Predictions of a model fitted to DFT for real and hypothetical materials (not calculations):

At the ML-r²SCAN level, TlSnF₃ in P2₁3 shows an enthalpy of formation of -2.2 eV atom⁻¹. According to ML-r²SCAN+rVV10, Ru(0001) on Ta-terminated Ta₂N(101̄1) (remark: this method failed a lab check) has a work of interfacial separation per unit area of 5.3 J/m². According to ML-r²SCAN, AlCo₄ in Immm has a G of 93 GPa. According to ML-r²SCAN, TePt2P2 in I4/mmm has a G of 41 GPa. According to ML-HSE06+SOC, the interface of Mg₀.₈₇₅Hg₀.₁₂₅Te with MgTe, strained to CdTe (001) (remark: this method failed a lab check) has a valence band offset (first layer relative to the second layer) of 0.2 eV. According to ML-RPBE, the (11̄0) surface of Li₄Ag₇Cu in P1̄ has a RPBE adsorption energy of H of -0.1 eV. According to ML-r²SCAN, the (001) surface of Ba6Nb5O20(AsO4) in P-1 has an adsorption energy E_ads of F at the r2SCAN level of 1.3 eV. At the ML-HSE06+SOC level, the interface of Zn₀.₇₅Mg₀.₂₅O with GaN, strained to GaN (0001) (remark: this method failed a lab check) shows a conduction band offset (second layer relative to the first layer) of 0.0 eV.